Surrogate-model predictions

We ran ML-estimated r²SCAN+rVV10 on a film of P6_3/mmc Re (10-10) on Cmcm YGe3 (001) and found that its work of separation is 3.36 J/m².
We ran ML-estimated r²SCAN+rVV10 on a film of Pm-3m NdCd (100) on Im-3m Ir3Ge7 (100) and found that its work of separation is 3.08 J/m².